Estimates, from a fitted model

# ML-estimated bandgap [eV]; ML-estimated high-frequency dielectric constant; ML-estimated heat of formation [eV/at.]; ML-estimated Debye characteristic temperature [K]
Dy$_{2}$AlCoO$_{6}$ is 2.82, 4.34, -3.18, 526
As1.8IrS0.2 is 0.98, 17.6, -0.51, 381
NaCaP is 1.90, 6.4, -1.01, 409
ZnIn$_{4}$Sb$_{4}$Se is 0.45, 12.9, -0.25, 208
AgSbS0.8O1.2 is 2.14, 7.0, -0.75, 202
Fe$_{0.42}$Ti$_{1.6}$Rh$_{0.4}$S$_{4}$ is 0.37, 14.7, -1.24, 370
K2Bi2Al2S3Cl8 is 2.63, 3.78, -1.44, 179
BiCuOS$_{0.9}$Se$_{0.1}$ is 1.06, 11.2, -0.76, 272
BaO8P2S is 7.60, 2.69, -2.50, 339
Ca3Bi0.95As0.05Sb is 0.74, 10.4, -1.08, 227
CsCd$_{2}$Br$_{3}$ is 3.21, 3.69, -1.23, 120
CsAsSe$_{3}$ is 1.74, 5.4, -0.59, 127
Si$_{0.06}$TeGe$_{0.94}$ is 0.69, 36.5, -0.20, 212
Sr2.71La0.29Sn0.4Bi2.6Se8 is 0.76, 12.3, -1.16, 195
RbCd$_{4}$Ga$_{5}$O$_{12}$ is 2.85, 3.54, -1.89, 352
Bi$_{1.97}$Sb$_{0.03}$Te$_{3}$ is 0.17, 35.6, -0.16, 161